Properties predicted by machine learning for real and hypothetical materials (not calculations):

* Np2Cu3Sb3S7 in #2: ML-r2SCAN+rVV10 (remark: without LO-TO splitting) highest optical phonon frequency at Γ 324 cm^-1
* GdBi2O4I in P4/mmm: ML-r2SCAN meta-GGA (remark: without LO-TO splitting) highest optical phonon frequency at Γ 520 cm^-1
* Zr18Sc3In2Ga in #129: ML-r2SCAN meta-GGA (remark: without LO-TO splitting) highest optical phonon frequency at Γ 224 cm^-1
* Zr(HPO4)2·H2O in P21/c: ML-r2SCAN+rVV10 (remark: without LO-TO splitting) highest optical phonon frequency at Γ 3489 cm^-1
* Ba3SrY8Se16 in P-1: ML-r2SCAN+rVV10 (remark: without LO-TO splitting) highest optical phonon frequency at Γ 222 cm^-1
* La3Mg2InAg8Ru4 in #38: ML-r2SCAN meta-GGA (remark: without LO-TO splitting) highest optical phonon frequency at Γ 259 cm^-1
* BiPO4 in #14: ML-r2SCAN+U (remark: without LO-TO splitting) highest optical phonon frequency at Γ 1098 cm^-1
* Ca8Hf4Mn3BSe20 in #36: ML-r2SCAN+rVV10 (remark: without LO-TO splitting) highest optical phonon frequency at Γ 512 cm^-1
* Cr(SO3)F in #2: ML-r2SCAN+U (remark: without LO-TO splitting) highest optical phonon frequency at Γ 1145 cm^-1
* Ca6Ni5Ge17 in P3: ML-r2SCAN meta-GGA (remark: without LO-TO splitting) highest optical phonon frequency at Γ 287 cm^-1
* Sr3GeO5 in #108: ML-r2SCAN meta-GGA (remark: without LO-TO splitting) highest optical phonon frequency at Γ 791 cm^-1
* Ba3Nb2O2(AsO4)4 in #2: ML-r2SCAN meta-GGA (remark: without LO-TO splitting) highest optical phonon frequency at Γ 961 cm^-1
* La2MgCu2 in P4/mbm: ML-r2SCAN meta-GGA (remark: without LO-TO splitting) highest optical phonon frequency at Γ 182 cm^-1
* CrVO4 in #189: ML-r2SCAN+U (remark: without LO-TO splitting) highest optical phonon frequency at Γ 942 cm^-1
* ScSiO3 in #12: ML-r2SCAN meta-GGA (remark: without LO-TO splitting) highest optical phonon frequency at Γ 953 cm^-1
* YBS3 in #33: ML-r2SCAN meta-GGA (remark: without LO-TO splitting) highest optical phonon frequency at Γ 878 cm^-1
* SrRhVO5 in P-1: ML-r2SCAN meta-GGA (remark: without LO-TO splitting) highest optical phonon frequency at Γ 855 cm^-1
* Ba3La2S6 in I4/mmm: ML-r2SCAN+rVV10 (remark: without LO-TO splitting) highest optical phonon frequency at Γ 306 cm^-1
* NiSc2O4 in #36: ML-r2SCAN+U (remark: without LO-TO splitting) highest optical phonon frequency at Γ 659 cm^-1
* K2NaAsO4 in #11: ML-r2SCAN meta-GGA (remark: without LO-TO splitting) highest optical phonon frequency at Γ 842 cm^-1
* RbReO4 in I41/a: ML-HSE06 hybrid DFT (remark: without LO-TO splitting) highest optical phonon frequency at Γ 1012 cm^-1
* Ni2Ti3O8 in #12: ML-r2SCAN+U (remark: without LO-TO splitting) highest optical phonon frequency at Γ 718 cm^-1
* Rb2CdGeTe2Se2 in #42: ML-r2SCANh (remark: without LO-TO splitting) highest optical phonon frequency at Γ 264 cm^-1
* HfO(NO3)2 in R-3: ML-r2SCAN+rVV10 (remark: without LO-TO splitting) highest optical phonon frequency at Γ 1590 cm^-1
* AlCrTa2O8 in #2: ML-r2SCAN+U (remark: without LO-TO splitting) highest optical phonon frequency at Γ 884 cm^-1
* CuSb2 in Pnnm: ML-r2SCAN meta-GGA (remark: without LO-TO splitting) highest optical phonon frequency at Γ 192 cm^-1
* BaPt2Al9 in #191: ML-r2SCAN meta-GGA (remark: without LO-TO splitting) highest optical phonon frequency at Γ 431 cm^-1
* Al6Si2O13 in P-3: ML-HSE06 hybrid DFT (remark: without LO-TO splitting) highest optical phonon frequency at Γ 1053 cm^-1
* BaV2Ni2Te4O4 in #2: ML-PBEsol+U (remark: without LO-TO splitting) highest optical phonon frequency at Γ 781 cm^-1
* ZrWMoO8 in #156: ML-r2SCAN+rVV10 (remark: without LO-TO splitting) highest optical phonon frequency at Γ 1038 cm^-1
* Cs3Er3Al2Hg3Se11 in #63: ML-r2SCAN+rVV10 (remark: without LO-TO splitting) highest optical phonon frequency at Γ 408 cm^-1
* BAsO4 in #62: ML-r2SCAN+U (remark: without LO-TO splitting) highest optical phonon frequency at Γ 1196 cm^-1